MnTiWO6 (manganese titanium tungsten oxide) (P-31c) was studied in ML-r2SCAN+U, where its theoretical minimum κ_L equals 1.3 W/m-K. Within ML-DFT (r2SCAN), HfSbTe2Ru2 (P2_1) (remark: probably metallic, and in good metals electrons carry most of the heat) is found to have a theoretical minimum κ_L of 0.62 W/m-K. Within ML-DFT (r2SCAN), Y3ZnAs6Pd9Pt3 (Pmmm) (remark: probably metallic, and in good metals electrons carry most of the heat) is found to have a theoretical minimum κ_L of 0.67 W/m-K. Within ML-DFT (r2SCAN), SrS2O7 (P-1) is found to have a theoretical minimum κ_L of 0.56 W/m-K. Within ML-r2SCAN+U, InCu2O4 (indium copper oxide) (Fd-3m) (remark: probably metallic, and in good metals electrons carry most of the heat) is found to have a theoretical minimum κ_L of 1.3 W/m-K. Within ML-r2SCAN+rVV10, Bi4GeSe7 (P-3m1) is found to have a theoretical minimum κ_L of 0.40 W/m-K. MnSi16Ni3Ru4 (P4/mmm) was studied in ML-DFT (r2SCAN) (remark: probably metallic, and in good metals electrons carry most of the heat), where its theoretical minimum κ_L equals 1.6 W/m-K. Within ML-DFT (r2SCAN), GeC (P3m1) is found to have a theoretical minimum κ_L of 1.9 W/m-K. BaAgGe (barium silver germanide) (Pmma) was studied in ML-DFT (r2SCAN) (remark: probably metallic, and in good metals electrons carry most of the heat), where its theoretical minimum κ_L equals 0.41 W/m-K. Ba2Zn2P2O11Te (P2_1/c) was studied in ML-DFT (r2SCAN), where its theoretical minimum κ_L equals 0.9 W/m-K. Within ML-DFT (r2SCAN), Ba2AuIn4Ge3 (barium gold indium germanide) (P-4m2) (remark: probably metallic, and in good metals electrons carry most of the heat) is found to have a theoretical minimum κ_L of 0.38 W/m-K. Within ML-DFT (r2SCAN), intermetallic HfSn7 (P2_1/m) (remark: probably metallic, and in good metals electrons carry most of the heat) is found to have a theoretical minimum κ_L of 0.41 W/m-K.